Estimates for ideal, clean interfaces

With ML-r²SCAN+rVV10, we obtain for Hf (0001) [P6₃/mmc] grown on NbIr₃ (111) [Pm3̄m] a separation work of 5.42 J m-2. With ML-r²SCAN+rVV10, we obtain for an Ag (111)/ZrC (110) stack (remark: this method has passed no lab check, and failed one on pairs that react) an ideal work of separation (W_sep) of 2.59 J m-2.